Estimated by a model fitted to DFT

- monoclinic hafnium(IV) oxide, interstitial vanadium diffusion, charge state +3: ML-predicted HSE06 hybrid DFT migration barrier 2.59 eV
- bulk 2H-tungsten(IV) sulfide, P(i) diffusion, charge state +1: ML-estimated r2SCAN meta-GGA migration barrier 0.97 eV